Output of a DFT surrogate for possibly hypothetical materials (not first-principles results)

P4/mmm NbRu(101) on Pm-3m TlCl(100)
functional: ML-r2SCAN+rVV10
remark: this method failed a lab check
ideal work of separation: 0.86 J m⁻²